Surrogate-model predictions

compound; theory; remark; work of separation [J/m²]
TaNi2(112) on TiW(110) [bcc (110)]; ML-predicted r2SCAN+rVV10; -; 4.81
Immm V3B4(001) on Fm-3m NdTe(100); ML-predicted r2SCAN+rVV10; -; 2.23
In(001) on InP(110); ML-predicted r2SCAN+rVV10; this method failed a lab check: work of separation; 0.92
GdTaO4(001) on LaRhO3(100); ML-predicted r2SCAN+rVV10; -; 1.96
Ho(10-10) on Zr2Se(100); ML-predicted r2SCAN+rVV10; -; 2.16
Pt2Si3(0001) on AlAs(110); ML-predicted r2SCAN+rVV10; this method failed a lab check: work of separation; 1.26
CuS(0001) on TaO2(100); ML-predicted r2SCAN+rVV10; -; 0.56
Cd(0001)–ilmenite-type ZnTiO3(10−14) interface; ML-predicted r2SCAN+rVV10; this method failed a lab check: a work of adhesion's change between two substrates; 0.6